These calculated values have been blurred a little, so none is exact

{"compound": "zinc-blende BAs", "system": "0 state of diffusing Ti interstitials, unpaired electrons: 2", "method": "approximate r2SCAN", "diffusion barrier (in all three dimensions) [eV]": 2.84}